| compound | space group | case | method | remark | result |
|---|---|---|---|---|---|
| orthorhombic Pd5Sn2Te | #55 | - | ML-r²SCAN | - | shear modulus 24.3 GPa |
| K2CeSc2Pd2S7 | I4/m | - | ML-HSE | - | estimated band gap 0.00 eV |
| amorphous Nb0.9Hf0.1O2.1N0.23 on GaN | - | - | ML-r²SCAN with hybrid band edges | a learned potential made the glass; this method failed a lab check | electron barrier 0.60 eV |
| tetragonal strontium nickel tungstate | #87 | - | ML-r²SCAN+U, with HSE06's ε∞ | - | static dielectric constant 19.0 |
| monoclinic Mg2AsO4F | #9 | - | ML-r²SCAN | - | mean electron effective mass 0.47 m_e |
| triclinic Sn2Rb7As3O10 | #1 | (1-10) slab | ML-r²SCAN+rVV10 | - | ionization energy 3.33 eV |
| monoclinic Pt4Ni6InMnCa | #10 | - | ML-r²SCAN | - | phonon-limited resistivity at 300 K 16.8 μΩ cm |
| hexagonal Pb3CuHf5 | #193 | Cu_Pb + Pb_Cu antisite pair, charge: 0 | ML-r²SCAN | - | energy to exchange two nearby atoms 1.21 eV |
| melt-quenched amorphous 68.4SiO2-18.4Al2O3-13.2Nb2O5 (mol%) | - | - | ML-r²SCAN+rVV10 | a learned potential made the glass | formation energy -2.97 eV/atom |
| Y6MnAs2S14 | P3 | - | ML-r²SCAN and PBEsol+U | - | electronic permittivity 8.3 |
| melt-quenched amorphous AlO1.036N0.309 | - | - | ML-r²SCAN+rVV10 | a learned potential made the glass | density 3.12 g/cm³ |
| K2PbZn2Se4 | C2/m | neutral Se vacancy, Se-rich | ML-r²SCAN+rVV10 | - | formation energy 2.85 eV |